Predictions of a model fitted to DFT for known or invented materials:

Compound, Space group, Theory, Mean electron effective mass [m_e]
ZrNi2Sn2Ru2O10, "P-1, no. 2", ML-r2SCAN+U, 3.1
Mn12H12N4O7, P2/c, ML-r2SCAN+rVV10, 4.4
VZnInSO6, "R32, no. 155", ML-DFT-r2SCAN, 8.4
Sc2ZrS5, Pnma, ML-DFT-r2SCAN, 1.13
Rb2ScHfO3N, "Pmm2, no. 25", ML-r2SCAN+rVV10, 0.64
Gd2Te7I8, "P-1, no. 2", ML-r2SCAN+rVV10, 1.48
TlTiF4, "C2/c, no. 15", ML-r2SCAN+U, 9.0
Ca2CoPdO5, "Cmc21, no. 36", ML-r2SCAN+U, 1.01
EuGd3CO8, "P41212, no. 92", ML-DFT-r2SCAN, 36
Ac2ZnMnO6, "R-3, no. 148", ML-r2SCAN+U, 1.05
Rb4LiCuAl2P4, "Pmm2, no. 25", "ML-r2SCAN, without spin-orbit coupling, over all directions", 0.44
BaRaNa2MnCrO8, P1, ML-r2SCAN+U, 8.9
HfGe4O10, "Pnnm, no. 58", ML-DFT-r2SCAN, 0.34
Pb6Sb2O13, "Pnc2, no. 30", ML-DFT-r2SCAN, 0.81
CuScS2, "P63mc, no. 186", ML-DFT-r2SCAN, 0.94
Na3Sc3RhO8, R-3m, ML-DFT-r2SCAN, 4.4